Na$_{2}$Li$_{4}$W$_{3}$O$_{12}$ in I$\bar{4}$, #82 by ML-r²SCAN and r²SCAN+rVV10 => static relative permittivity 6.47
Al15Ag2Bi3P32 in P21 by ML-r²SCAN+rVV10 => formation energy from the elements -0.36 eV per atom